## iridium (space group P6_3/mmc), dilute solid solution of zinc
ML-r2SCAN results
E_sol relative to the pure solute element: -0.1 eV

## rhombohedral AgInO2(01-12) covered by cubic Au(110)
ML-r2SCAN+rVV10 with HSE06 band edges results
remark: this method failed a lab check
barrier height ΦBn: 0.2 eV

## Fm-3m CdF2(110) on P63/mmc WS2(0001)
ML-r2SCAN+rVV10 results
remark: this method failed a lab check
ideal work of separation (W_sep): 0.4 J/m^2

## cubic LaMg2(110) grown on orthorhombic KCuO2(110)
ML-r2SCAN+rVV10 results
remark: this method failed a lab check
ideal work of separation (W_sep): 4.0 J/m^2

## Pt2SrAs (space group Cmcm)
ML-r2SCAN, quasi-harmonic to first order results
mean linear thermal expansion coefficient at 300 K from r2SCAN: 14 ×10⁻⁶ K⁻¹

## MgCa2Sr8 (space group C2/m)
ML-r2SCAN results
predicted bandgap: 0.0 eV

## Ca2As2S6 (space group P21/c), (011) surface, from the bulk band edges
ML-HSE06 results
ionization potential: 6.4 eV

## Pu2RbO6 (space group Fd-3m)
ML-r2SCAN+U results
predicted bandgap: 0.1 eV